Rough figures, taken from calculations and perturbed at random

BeO [P63mc], Br_int(-1), wurtzite | approximate HSE06 | migration barrier (in all three dimensions): 2.54 eV
polar orthorhombic HfO2 [Pca21], nearest-neighbour pair of Y substituting for Hf and the Ta_Hf substitutional defect | approximate HSE06 | +1/0 thermodynamic level below the CBM: 5.33 eV
rock-salt MgO, Li_Mg-N_O complex | approximate HSE06 | thermodynamic charge transition level (0/-1) from the valence band: 1.71 eV
HfZrO4, interstitial P atom in charge state -1, ordered ferroelectric | approximate r2SCAN | migration barrier (along [0 0 1]): 0.37 eV
h-BN, vacancy on the N site beside C in place of one B atom | approximate HSE06 (remark: C_B–v_N can rearrange into a lower defect) | binding energy (positive if they attract) (between neutral defects): 2.05 eV
diamond (C), N on the C sublattice as a nearest neighbour of a single Sn atom replacing C | approximate HSE06 | binding energy of the -1 complex: 2.58 eV
wurtzite GaN, O_N-Si_Ga pair | approximate HSE06 | complex binding energy, O_N(+1) + Si_Ga(+1) → O_N–Si_Ga(+2): -0.42 eV
β-Ga2O3, Hf atom occupying a Ga site beside Hf replacing a Ga atom | approximate HSE06 | E_B (neutral): -0.73 eV
HfSiO4 [I41/amd], N on O's site next to Ti on Hf's site | approximate HSE06 (remark: N_O–Ti_Hf(+4) may not be converged; the host may rearrange around N_O–Ti_Hf(+4)) | +4/+3 transition level relative to the CBM (downward): 6.32 eV
ZnSe [F-43m], Cu migration by the vacancy mechanism, zinc-blende, on Zn's site, paired with a vacancy of Zn, charge -3 | approximate r2SCAN (remark: The guest and the vacancy have formal charges of one sign, so they may repel, and be kept together only by the definition) | migration barrier (in all three dimensions): 1.05 eV
zinc-blende ZnS [F-43m], Na at a Zn site paired with a S vacancy | approximate HSE06 | charge-neutral pair binding energy: 2.03 eV
4H-SiC [P63mc], complex of B replacing a Si atom and B on the Si site | approximate HSE06 | reaction energy gain for B_Si(-1) + B_Si(-1) → B_Si–B_Si(-2): -0.47 eV
InGaZnO4 [P2/m], N on O's site next to Sn on Ga's site, an ordered alloy | approximate HSE06 | binding energy at E_F = the conduction band's bottom: 1.04 eV
β-Si3N4, N monovacancy next to C at a site normally held by N | approximate HSE06 | -1/-2 level relative to the VBM: 3.69 eV
monoclinic ZrO2, one Si atom in place of a host Zr atom in the first coordination shell of Y on the Zr sublattice | approximate HSE06 (remark: the host may rearrange around Si_Zr–Y_Zr(+1)) | +1/0 charge-state transition energy above the VBM: 0.64 eV
Si2N2O [Cmc21], vacant N site in the first coordination shell of the H_i defect | approximate HSE06 (remark: v_N–H_i(+4) may not be converged; v_N–H_i can rearrange into a lower defect; at or just beyond a band edge in HSE06) | +4/+2 transition level relative to the CBM (downward): 6.86 eV